Output of a DFT surrogate for materials that may not exist (not calculations)

ML-r²SCAN+rVV10 with HSE06 band edges run on Cu2ZnSnSe4 (001)/La2TiO5 (100) heterointerface, lattice match 3 finished: valence band offset Ev(Cu2ZnSnSe4) − Ev(La2TiO5) = 2.55 eV
ML-r²SCAN+rVV10 with HSE06 band edges run on MgTiO3 (0001)/ilmenite-type CaSnO3 (0001) heterointerface finished: valence band offset Ev(MgTiO3) − Ev(CaSnO3) = 0.06 eV
ML-r²SCAN+rVV10 with HSE06 band edges run on MgTi2O5 (001)/CdTe (110) heterointerface finished: valence band offset Ev(MgTi2O5) − Ev(CdTe) = -2.21 eV
ML-r²SCAN+rVV10 with HSE06 band edges run on Ag2ZnSnS4 (001)/Xe (111) heterointerface finished: valence band offset Ev(Ag2ZnSnS4) − Ev(Xe) = 2.86 eV
ML-r²SCAN+rVV10 with HSE06 band edges run on BP (111)B/hexagonal MoTe2 (0001) heterointerface finished: valence band offset Ev(BP) − Ev(MoTe2) = -0.20 eV
ML-r²SCAN+rVV10 with HSE06 band edges run on Cs2O (0001)/cubic TiO2 (111) heterointerface finished: valence band offset Ev(Cs2O) − Ev(TiO2) = 2.52 eV
ML-r²SCAN+rVV10 with HSE06 band edges run on Pnnm OsAs2(010) on Pm-3m SrGeO3(110) finished: valence band offset Ev(OsAs2) − Ev(SrGeO3) = 1.76 eV
ML-r²SCAN+rVV10 with HSE06 band edges run on Sr3SiO (010)/Ca2Sn (001) heterointerface finished: valence band offset Ev(Sr3SiO) − Ev(Ca2Sn) = -0.25 eV
ML-r²SCAN+rVV10 with HSE06 band edges run on Cmcm KCuO2(010) on Fd-3m C(110) finished: valence band offset Ev(KCuO2) − Ev(C) = 0.84 eV
ML-r²SCAN+rVV10 with HSE06 band edges run on KYS2 (10-14)/RbPrSe2 (0001) heterointerface, lattice match 3 (remark: 4f levels left out) finished: valence band offset Ev(KYS2) − Ev(RbPrSe2) = -2.44 eV
ML-r²SCAN+rVV10 with HSE06 band edges run on CaTe (100)/BiO2 (11-1) heterointerface finished: valence band offset Ev(CaTe) − Ev(BiO2) = 2.16 eV
ML-r²SCAN+rVV10 with HSE06 band edges run on CuGaS2 (110)/Nb2O5 (100) heterointerface finished: valence band offset Ev(CuGaS2) − Ev(Nb2O5) = 2.92 eV
ML-r²SCAN+rVV10 with HSE06 band edges run on Mg2GeO4 (110)/Ge (100) heterointerface, lattice match 4 finished: valence band offset Ev(Mg2GeO4) − Ev(Ge) = -3.62 eV
ML-r²SCAN+rVV10 with HSE06 band edges run on Na3PaF8 (110)/Cu2WS4 (001) heterointerface finished: valence band offset Ev(Na3PaF8) − Ev(Cu2WS4) = -3.03 eV
ML-r²SCAN+rVV10 with HSE06 band edges run on hexagonal GaN (11-20)/AlInAs2 (100) [zincblende (110)] heterointerface finished: valence band offset Ev(GaN) − Ev(AlInAs2) = -1.48 eV
ML-r²SCAN+rVV10 with HSE06 band edges run on tetragonal BaTiO3 (100)/NaF (100) heterointerface finished: valence band offset Ev(BaTiO3) − Ev(NaF) = 2.70 eV
ML-r²SCAN+rVV10 with HSE06 band edges run on Mg2Ge (110)/AlGaAs2 (100) [zincblende (110)] heterointerface finished: valence band offset Ev(Mg2Ge) − Ev(AlGaAs2) = 0.69 eV
ML-r²SCAN+rVV10 with HSE06 band edges run on InGaO3 (10-12)/MgB7 (001) heterointerface finished: valence band offset Ev(InGaO3) − Ev(MgB7) = -2.77 eV
ML-r²SCAN+rVV10 with HSE06 band edges run on I-42d CuGaTe2(110) on Pnma YScO3(001), fit 2 finished: valence band offset Ev(CuGaTe2) − Ev(YScO3) = 2.57 eV
ML-r²SCAN+rVV10 with HSE06 band edges run on MnSe (100)/PbS (100) heterointerface finished: valence band offset Ev(MnSe) − Ev(PbS) = 0.22 eV
ML-r²SCAN+rVV10 with HSE06 band edges run on BaMg2Sb2 (0001)/trigonal SiO2 (01-11) heterointerface finished: valence band offset Ev(BaMg2Sb2) − Ev(SiO2) = 4.67 eV
ML-r²SCAN+rVV10 with HSE06 band edges run on RbN3 (100)/IrP3 (110) heterointerface, lattice match 2 finished: valence band offset Ev(RbN3) − Ev(IrP3) = -3.29 eV
ML-r²SCAN+rVV10 with HSE06 band edges run on BeO (11-20)/zinc-blende BN (110) heterointerface finished: valence band offset Ev(BeO) − Ev(BN) = -1.79 eV
ML-r²SCAN+rVV10 with HSE06 band edges run on HfS2 (0001)/Sr2ZnN2 (110) heterointerface finished: valence band offset Ev(HfS2) − Ev(Sr2ZnN2) = -1.07 eV
ML-r²SCAN+rVV10 with HSE06 band edges run on BaMg2As2 (10-11)/Na2Se (111) heterointerface finished: valence band offset Ev(BaMg2As2) − Ev(Na2Se) = 1.47 eV
ML-r²SCAN+rVV10 with HSE06 band edges run on Fm-3m CeO2(111) on I4/mmm Ba2ZrO4(001) finished: valence band offset Ev(CeO2) − Ev(Ba2ZrO4) = -1.01 eV
ML-r²SCAN+rVV10 with HSE06 band edges run on As2Se3 (010)/YScO3 (001) heterointerface, lattice match 2 finished: valence band offset Ev(As2Se3) − Ev(YScO3) = 1.19 eV
ML-r²SCAN+rVV10 with HSE06 band edges run on FeF2 (001)/hexagonal GaN (11-20) heterointerface, lattice match 2 finished: valence band offset Ev(FeF2) − Ev(GaN) = 0.64 eV
ML-r²SCAN+rVV10 with HSE06 band edges run on SrTiN2 (001)/Pb2OClF (001) heterointerface, lattice match 2 finished: valence band offset Ev(SrTiN2) − Ev(Pb2OClF) = 2.78 eV
ML-r²SCAN+rVV10 with HSE06 band edges run on BaS (100)/PbS (100) heterointerface, lattice match 2 finished: valence band offset Ev(BaS) − Ev(PbS) = -1.47 eV
ML-r²SCAN+rVV10 with HSE06 band edges run on Na2O (110)/CaHI (001) heterointerface finished: valence band offset Ev(Na2O) − Ev(CaHI) = 1.76 eV
ML-r²SCAN+rVV10 with HSE06 band edges run on CaTiO3 (010)/CuSbS2 (001) heterointerface finished: valence band offset Ev(CaTiO3) − Ev(CuSbS2) = -1.60 eV